Estimates, from a fitted model

Columns: ML-estimated lattice constant a [Å]; ML-estimated volume per atom V₀ [Å³]; ML-estimated coefficient of thermal conductivity [W/(m K)]; ML-estimated heat of formation [eV atom⁻¹]; ML-estimated highest zone-center phonon frequency [cm^-1]
Ba3ErRhO6 (R-3c), 10.22 15.9 1.34 -2.82 580
AlCo2 (Fd-3m), 5.099 11.8 30.5 -0.30 370
Sr2CCl2O3 (P4/mbm), 7.30 17.4 1.52 -2.64 1700
V2.97Al1.03 (Pm-3n), 4.824 14.2 11.5 -0.21 350
Cs2WO3.68Cl2.32 (Fm-3m), 8.00 25 0.85 -1.99 1000
LiInSnZn (F-43m), 6.99 21 44.8 -0.21 270
NbV0.9Ti0.1 (Im-3m), 3.550 16.3 19.1 -0.05 280
DyY9Mg2 (P63/mmc), 6.45 31 5.4 -0.09 190
EuAu3Si (P4/nmm), 5.360 20 18.6 -0.55 270
BaFe2Si2 (I4/mmm), 4.066 19.4 3.72 -0.36 400
HfLu2 (I4/mmm), 3.501 27 14.4 -0.09 130
Dy3Ga2Co3Si (P-62m), 6.74 17.7 3.79 -0.58 330
Ho2RuTe4 (P4/nmm), 9.55 28 1.98 -1.16 200
Mn0.3Co0.7NiSn (P63/mmc), 5.337 14.6 20.3 -0.21 280
Ti0.032B1.74Mo0.768C0.26 (P6/mmm), 3.400 8.5 33.0 -0.29 1000
N0.899Ga1.93Al0.07 (P4/mmm), 4.094 14.4 12.0 -0.27 580